crystal, theory, remark, result
GaAs–Al0.5Ga0.5As0.75Sb0.25 heterointerface on GaAs(001), ML-HSE06 + spin-orbit coupling, this method failed a lab check, VBM of GaAs relative to Al0.5Ga0.5As0.75Sb0.25 -0.15 eV
In0.25Ga0.75As0.625Sb0.375–InSb0.4375P0.5625 heterointerface on InP(001), ML-HSE06 + spin-orbit coupling, this method failed a lab check, VBM of In0.25Ga0.75As0.625Sb0.375 relative to InP0.5625Sb0.4375 -0.05 eV
In0.75Ga0.25As0.625P0.375–InP0.8125As0.1875 heterointerface on GaAs(001), ML-HSE06 + spin-orbit coupling, this method failed a lab check, VBM of In0.75Ga0.25As0.625P0.375 relative to InAs0.1875P0.8125 0.21 eV
CdTe0.0625S0.9375–Al0.625Ga0.375As0.5Sb0.5 heterointerface on In0.25Al0.75As(001), ML-HSE06 + spin-orbit coupling, this method failed a lab check, VBM of CdS0.9375Te0.0625 relative to Al0.625Ga0.375As0.5Sb0.5 -1.37 eV
Ga0.5In0.5As–Ga0.125Al0.875Sb heterointerface on GaSb(110), ML-HSE06 + spin-orbit coupling, this method failed a lab check, VBM of In0.5Ga0.5As relative to Al0.875Ga0.125Sb -0.14 eV
Al0.875In0.125Sb–In0.0625Ga0.9375P0.6875Sb0.3125 heterointerface on InP(001), ML-HSE06 + spin-orbit coupling, this method failed a lab check, VBM of In0.125Al0.875Sb relative to In0.0625Ga0.9375P0.6875Sb0.3125 0.23 eV
Al0.9375In0.0625As–Ga0.25In0.75As heterointerface on GaAs(001), ML-HSE06 + spin-orbit coupling, this method failed a lab check, VBM of In0.0625Al0.9375As relative to In0.75Ga0.25As -0.73 eV
InSb0.9375P0.0625–Al0.125In0.875P heterointerface on GaSb(001), ML-HSE06 + spin-orbit coupling, this method failed a lab check, VBM of InP0.0625Sb0.9375 relative to In0.875Al0.125P 1.08 eV
Al0.875In0.125P–GaP0.3125As0.6875 heterointerface on InP(110), ML-HSE06 + spin-orbit coupling, this method failed a lab check, VBM of In0.125Al0.875P relative to GaAs0.6875P0.3125 -0.68 eV
Al0.5Ga0.5As0.125P0.875–AlP heterointerface on In0.625Ga0.375As(001), ML-HSE06 + spin-orbit coupling, this method failed a lab check, VBM of Al0.5Ga0.5As0.125P0.875 relative to AlP 0.32 eV
In0.9375Ga0.0625As0.25P0.75–In0.75Al0.25As0.6875P0.3125 heterointerface on InP(110), ML-HSE06 + spin-orbit coupling, this method failed a lab check, VBM of In0.9375Ga0.0625As0.25P0.75 relative to In0.75Al0.25As0.6875P0.3125 -0.08 eV
In0.125Al0.25Ga0.625Sb/Al0.5Ga0.5As0.3125Sb0.6875 on GaAs0.3125Sb0.6875(110), ML-HSE06 + spin-orbit coupling, this method failed a lab check, VBM of In0.125Al0.25Ga0.625Sb relative to Al0.5Ga0.5As0.3125Sb0.6875 0.47 eV